Neural-network predictions for materials that may not exist (not first-principles results).

the interface between La$_{0.7}$Si$_{0.3}$O$_{1.65}$ and InAs was studied in ML-r²SCAN with hybrid band edges (remark: a learned potential made the glass; this method failed a lab check), where its CBO (La$_{0.7}$Si$_{0.3}$O$_{1.65}$ relative to InAs) equals 3.80 eV.
amorphous Hf0.9Si0.1O2 on 4H-SiC was studied in ML-r²SCAN with hybrid band edges (remark: a learned potential made the glass; this method failed a lab check), where its CBO (Hf$_{0.9}$Si$_{0.1}$O$_2$ relative to 4H-SiC) equals 1.08 eV.
Within ML-r²SCAN with hybrid band edges, the interface between Ge$_{0.6}$Hf$_{0.4}$O$_{1.45}$N$_{0.36}$ and 4H-SiC (remark: a learned potential made the glass; this method failed a lab check) is found to have a CBO (Ge$_{0.6}$Hf$_{0.4}$O$_{1.45}$N$_{0.36}$ relative to 4H-SiC) of 0.28 eV.
Within ML-r²SCAN with hybrid band edges, amorphous Si0.7B0.3O1.85 on SiGe3 (remark: a learned potential made the glass; this method failed a lab check) is found to have a CBO (Si$_{0.7}$B$_{0.3}$O$_{1.85}$ relative to SiGe$_3$) of 4.20 eV.
Within ML-r²SCAN with hybrid band edges, amorphous Si0.6Sm0.4O1.8 on monolayer WSe2 (remark: a learned potential made the glass; this method failed a lab check; 4f levels left out) is found to have a CBO (Si$_{0.6}$Sm$_{0.4}$O$_{1.8}$ relative to WSe$_2$) of 2.07 eV.
Within ML-r²SCAN with hybrid band edges, the interface between AlBO$_3$ and GaP (remark: a learned potential made the glass; this method failed a lab check) is found to have a CBO (AlBO$_3$ relative to GaP) of 2.84 eV.
Within ML-r²SCAN with hybrid band edges, the interface between Be$_{0.6}$Hf$_{0.4}$O$_{1.4}$ and 4H-SiC (remark: a learned potential made the glass; this method failed a lab check) is found to have a CBO (Be$_{0.6}$Hf$_{0.4}$O$_{1.4}$ relative to 4H-SiC) of 1.33 eV.
Within ML-r²SCAN with hybrid band edges, amorphous Er0.6Sc0.4O1.5 on Ge7Sn (remark: a learned potential made the glass; this method failed a lab check; 4f levels left out) is found to have a CBO (Er$_{0.6}$Sc$_{0.4}$O$_{1.5}$ relative to Ge$_7$Sn) of 3.14 eV.